ML-r2SCAN predicts that RaZrF6 (R-3m) has a m_e* of 7 mₑ.

ML-r2SCAN gives Rb₂Ca₂MgPb₂F₁₆ (Cc) a m_e* of 1.2 mₑ.

ML-r2SCAN+rVV10 gives C₄H₉N (P2₁/c) a m_e* of 1.7 mₑ.

ML-r2SCAN+rVV10 gives LiCeBrCl₄ (C2/m) a m_e* of 45 mₑ.

ML-r2SCAN+U gives Rb5MoO5 (C2/m) a m_e* of 2.2 mₑ.

ML-r2SCAN gives Rb₂RhTe₃O₁₂ (R3̄m) a m_e* of 6 mₑ.

ML-r2SCAN predicts that strontium palladium oxide (SrPdO₃) (R3̄c) has a m_e* of 1.0 mₑ.

ML-r2SCAN predicts that lithium yttrium bismuth selenide (Li₄Y₃BiSe₈) (R3̄m) has a m_e* of 0.5 mₑ.